Predictions of a model fitted to DFT for materials that may not exist (not calculations).

When Na2CeS3 [#1] is calculated with ML-r2SCAN, the shear modulus is 20.9 GPa.
When PH4Be2(BO3)F2 [R3] is calculated with ML-r²SCAN and r²SCAN+rVV10, the static dielectric constant is 4.02.
When Mg7Zn8AlOF31 [#8] is calculated with ML-r²SCAN+rVV10, the predicted band gap is 3.78 eV.
When Rb3Fe2F9 [#186] (temperature: 300 K) is calculated with ML-r²SCAN+U, the isotopically pure lattice thermal conductivity is 0.74 W/(m K).
We ran ML-r²SCAN+rVV10 on NaLiBrCl [#160] and found that its mean electron effective mass is 0.38 m_e.
When Ru(10-11) on a CaGeN2(110) substrate is calculated with ML-r²SCAN+rVV10 (remark: this method failed a lab check), the work of separation is 2.62 J/m².
When a neutral S monovacancy in Ca4AcPS4 [#87] (sulfur-rich environment) is calculated with ML-r²SCAN+rVV10, the formation energy is 5.20 eV.
We ran ML-r2SCAN on SrNb2O6 (strontium metaniobate) [#123] and found that its hole mass is 2.20 m_e.
When BaO-ZrO2-TeO2 glass (22 mol% ZrO2 and 14 mol% TeO2, balance BaO) is calculated with ML-r2SCAN (remark: a learned potential made the glass), the static dielectric constant is 15.7.
We ran ML-r2SCAN on SnGeIr6Pd8 [#115] and found that its bulk modulus is 239 GPa.
We ran ML-DD-RSH-CAM on a N monovacancy in CdSiN2 [#122] (remark: further charges may be stable) and found that its transition level above valence band (0/-1) is 3.62 eV.
We ran ML-r2SCAN on the (0001) surface of Ba8Zr3Nb4O24 [P-3m1] and found that its surface energy is 0.71 J/m2.
When RuSi64 [P-43m] is calculated with ML-r2SCAN, the static dielectric constant is 13.0.
When Li2VF4 [#74] is calculated with ML-r²SCAN+U, the hole mass is 19.5 m_e.
We ran ML-r2SCAN on MnRuSn (112) [#63] and found that its surface energy is 1.32 J/m2.
We ran ML-r2SCAN on HfCuAl2 [#123] and found that its phonon-limited resistivity at 300 K is 10.1 μΩ cm.